Rough figures, taken from calculations and perturbed at random.

For the E$_{CBM}$ - E(0/+1) for the O$_{\mathrm{i}}$–O$_{\mathrm{i}}$ complex in C-type Y$_2$O$_3$, the approximate hybrid DFT (HSE06) value is about 4.76 eV.
In the case of ML WSi$_2$N$_4$ contacted by niobium disulfide, the rigid work of separation from approximate r2SCAN+rVV10 is about 0.4 J m⁻².
[approximate DFT (r2SCAN)] The metastable E(−1/0) - E$_{VBM}$ for the F$_{\mathrm{O}}$–Hf$_{\mathrm{Si}}$ complex in alpha-quartz SiO$_2$ (P3$_2$21) is 4.02 eV.
Within approximate DFT (r2SCAN), the highest saddle-point energy for solute jumps for diffusion of Se-site N via Se vacancies in bulk 2H-WSe$_2$ (q = -1) comes to about 3.19 eV.
In approximate DFT (r2SCAN), the diffusional activation energy associated with diffusion of Ti-site Mn via Ti vacancies in hcp Ti is about 3.4 eV.
As for the Ga$_{\mathrm{As}}$–Ga$_{\mathrm{As}}$ complex in cubic GaAs, the binding energy of the complex for (Ga$_{\mathrm{As}}$–Ga$_{\mathrm{As}}$)$^{0}$ from Ga$_{\mathrm{As}}^{0}$ + Ga$_{\mathrm{As}}^{0}$ (positive = bound) with approximate DFT (r2SCAN) comes out at about 0.70 eV.
For a system consisting of the GaP$_{0.9375}$Sb$_{0.0625}$/Al$_{0.875}$Ga$_{0.125}$P interface, coherently strained to (110)-oriented Al$_{0.3125}$Ga$_{0.6875}$P, the approximate HSE06+SOC valence band discontinuity ΔE$_v$ (positive if higher in the first layer) is about 0.76 eV.
Question: For the Al$_{\mathrm{Ge}}$–Y$_{\mathrm{Ge}}$ complex in hexagonal GeO$_2$ (remark: Al_Ge–Y_Ge can rearrange into a lower defect; the host may rearrange around Al_Ge–Y_Ge(+2)), what is the metastable E$_{CBM}$ - E(+1/+2) in approximate hybrid DFT (HSE06)? Answer: 5.3 eV.
